Properties predicted by machine learning for real and hypothetical materials (not calculations)

Q: What does ML-r²SCAN+rVV10 give for Ga₄Sb₂SnTe (I4̄2m)?
A: The estimated logarithmic volume derivative of the minimum direct bandgap is -6.86 eV.